Approximate values from a learned model for materials that may not exist (not calculations)

Q: What does ML-r2SCAN give for NiPd3 (space group #194)?
A: The ρ·λ is 9.8 ×10⁻¹⁶ Ω m².